Formula & Space group & System & Theory & Result \\
\hline
MgAl2GeSb4 & I-42m & (102) surface & ML-r²SCAN+rVV10 & E$_{surf}$ 0.69 J/m2 \\
Nd$_4$AgRb$_2$CsTe$_8$ & #12 & temperature: 300 & ML-r²SCAN+rVV10 & average LTC at 300 K excluding isotope scattering, from r2SCAN Boltzmann transport calculations 0.77 W/(m K) \\
indium tantalate (InTaO$_4$) & P2/c & indium vacancy ($\mathrm{V_{In}}$) diffusion, ion charge: 3, path: the easiest & ML-HSE06 on a learned potential's paths & migration barrier 2.35 eV \\
K$_2$Pa$_2$Se$_2$S$_3$O & P4/mmm & - & ML-r²SCAN & effective mass of a hole (m*$_h$) 0.54 m0 \\